# A fitted model's guesses for known or invented materials (not first-principles results)

crystal  space group  theory  result
C10H16O  P21, #4  ML-DFT (r2SCAN)  high-frequency relative permittivity 2.49
alpha-potassium erbium tungstate  -  ML-DFT (r2SCAN)  high-frequency relative permittivity 4.06
MgLu4Ge4O15  P2/m, #10  ML-DFT (r2SCAN)  ε∞ (r2SCAN) 3.36
Sr2H3Cl  P-3m1, #164  ML-DFT (r2SCAN)  high-frequency relative permittivity 3.71
SrCs2GeCl6  P-6m2, #187  ML-DFT (r2SCAN)  ε∞ (r2SCAN) 2.99
MnS  F-43m  ML-hybrid DFT (HSE06)  high-frequency relative permittivity 4.91
LiRbCl2  P4/nmm, #129  ML-DFT (r2SCAN)  ε∞ (r2SCAN) 2.46
silver bromide  Cmcm, #63  ML-DFT (r2SCAN)  ε∞ (r2SCAN) 5.20
lithium metaphosphate  P21/c, #14  ML-DFT (r2SCAN)  high-frequency relative permittivity 2.35
KZr2(AsO4)3  R-3c  ML-DFT (r2SCAN)  high-frequency relative permittivity 2.97
Mo4Sn2Ta2O21  P21, #4  ML-DFT (r2SCAN)  high-frequency relative permittivity 4.04
OsLi4O5  P213, #198  ML-DFT (r2SCAN)  ε∞ (r2SCAN) 5.05
RbAsSe2  P-1, #2  ML-DFT (r2SCAN)  ε∞ (r2SCAN) 5.20
Sc2Ba3P4  Pnna, #52  ML-r²SCAN and r²SCAN+rVV10  high-frequency relative permittivity 7.57
LaTl5Cl8  P21/c, #14  ML-r²SCAN and r²SCAN+rVV10  high-frequency relative permittivity 3.88
BaPbFeNbO6  Aem2  ML-r²SCAN+U and HSE06  high-frequency relative permittivity 5.53
AlFeCoO4  P4122, #91  ML-r²SCAN+U and HSE06  high-frequency relative permittivity 4.15
ZnCa4C5N10  P42/mmc, #131  ML-r²SCANh  high-frequency relative permittivity 3.43
NdRbO2  R-3m, #166  ML-DFT (r2SCAN)  high-frequency relative permittivity 3.57
Na2Se3  C2/c  ML-DFT (r2SCAN)  ε∞ (r2SCAN) 7.27
Au2GeO3  P212121, #19  ML-hybrid DFT (HSE06)  high-frequency relative permittivity 4.90
GdSr2SbO6  P21/c, #14  ML-hybrid DFT (HSE06)  high-frequency relative permittivity 3.63
barium zinc tantalate  P-3m1, #164  ML-hybrid DFT (HSE06)  high-frequency relative permittivity 4.21
KYSeO3Cl2  P-1, #2  ML-hybrid DFT (HSE06)  high-frequency relative permittivity 2.66